crystal; space group; case; method; remark; result
a-Ta0.52Y0.26Si0.22O1.32N0.54; -; -; ML-r2SCAN; a learned potential made the glass; estimated bandgap energy with band tails included 2.83 eV
amorphous Mg45Zn39Ge11Sn5 oxide; -; -; ML-r2SCAN; a learned potential made the glass; DC dielectric constant 11.2
ScTaRh2; P4/mmm, no. 123; (112) surface plane; ML-r2SCAN; -; WF 3.82 eV
ScNb2C3; P-3m1, no. 164; -; ML-PBEsol; -; resistivity ρ at 300 K 28.0 μΩ-cm